Values estimated by a neural network:

SrRhSn(001) surface [P4/nmm, no. 129]
functional: ML-DFT (PBEsol)
surface energy σ: 0.34 J m-2

Ag$_2$InLaS$_4$(110) surface [I$\bar{4}$, no. 82]
functional: ML-r2SCAN+rVV10
surface energy σ: 0.64 J m-2

WAlB MAB phase(150) surface
functional: ML-DFT (r2SCAN)
surface energy σ: 2.19 J m-2

GeTe$_3$(001) surface [Pnma, no. 62]
functional: ML-r2SCAN+rVV10
surface energy σ: 0.22 J m-2